Ba2RhSb3 (space group Fmmm), (012) surface by ML-r2SCAN → work function 3.5 eV
hexagonal Os2U (space group P6_3/mmc), (10-10) surface plane by ML-r2SCAN → work function 3.6 eV
hexagonal CrTi3C2 (space group P6_3/mmc), (0001) surface plane by ML-r2SCAN → work function 4.4 eV
orthorhombic NiAsTe (space group Pnma), (010) surface plane by ML-PBEsol → work function 4.8 eV
orthorhombic Pt3Sb (space group Pmmn), (001) surface plane by ML-r2SCAN → work function 4.9 eV
monoclinic Rh3Y2Ge5 (space group C2/c), (001) surface plane by ML-PBEsol → work function 4.3 eV
orthorhombic GaY6C8 (space group Pmmn), (100) surface plane by ML-r2SCAN → work function 3.1 eV
TbFe4In (space group F-43m), (110) surface by ML-r2SCAN → work function 3.7 eV